formula & symmetry & system & method & E$_{vac}$ − E$_{VBM}$ [eV] \\
\hline
Na$_2$SeTe$_2$O$_{10}$ (100) surface & C2/m, no. 12 & from the bulk band edges & ML-HSE & 7.12 \\
Ca$_2$GaOsO$_6$ (100) surface & Ccc2, no. 37 & from the bulk band edges & ML-HSE & 5.15 \\
YCrS$_3$ (101) surface & Pnma, no. 62 & from the bulk band edges & ML-r²SCAN & 5.99 \\
NaPdBr3(110) & C222_1 & from the bulk band edges & ML-r²SCAN+rVV10 & 6.11 \\